## In0.375Al0.5Ga0.125As0.1875P0.8125/GaAs0.8125P0.1875 heterojunction, coherently strained to (001)-oriented GaAs
ML-HSE06+SOC results
remark: this method failed a lab check
CBO (GaAs0.8125P0.1875 − In0.375Al0.5Ga0.125As0.1875P0.8125): -0.06 eV

## Pb2TeSe6 (110) (C2/c), from the bulk band edges
ML-hybrid DFT (HSE06) results
ionization energy: 5.23 eV